ML estimates for materials that may not exist (not first-principles results).

crystal & space group & system & functional & remark & result \\
\hline
tetragonal BaSr4Au2O8 & I4/mmm, No. 139 & nitrogen-on-oxygen substitution, at the allowed chemical potentials that minimize its formation energy & ML-r2SCAN with HSE06 band edges & further charges may be stable & formation energy with Fermi level in mid gap 4.56 eV \\
Y0.5Bi0.5Al0.25In0.75O3/K0.5Ag0.5Ta0.75Sb0.25O3 heterojunction on SrHfO3(001) & - & - & an ML model of a dielectric-dependent hybrid + SOC & this method failed a lab check & electron barrier from the first layer into the second -0.96 eV \\
orthorhombic VCrP2O9 & Imm2, No. 44 & - & ML-r2SCAN+U & - & shear modulus 60 GPa \\
amorphous W49Si17B34 & - & - & ML-r²SCAN & a learned potential made the glass & density 13.34 g/cm³ \\
triclinic Ba2Fe7NiBi3O24 & P1, No. 1 & - & ML-GW (G0W0@r2SCAN) & - & estimated band gap 1.06 eV \\
orthorhombic Mn2NiGaC & Amm2, No. 38 & - & ML-r2SCAN+rVV10 & - & estimated band gap 0.00 eV \\
monoclinic aluminum orthotantalate & C2/m, No. 12 & chlorine-on-oxygen substitution & ML-r2SCAN with HSE06 band edges & further charges may be stable & transition level above valence band (+1/0) 4.74 eV \\
rhombohedral CaPb4Se5 & R-3m, No. 166 & - & ML-r²SCAN & - & electronic permittivity 12.5 \\